## intermetallic SrPdCd4 (Pmma, No. 51)
ML-r²SCAN results
elastic tensor component C13: 39 GPa

## InSb (F-43m), interstitial Sb
ML-r2SCAN+rVV10 with HSE06 band edges results
remark: further charges may be stable
(−/0) level's depth below the conduction band minimum: 0.0 eV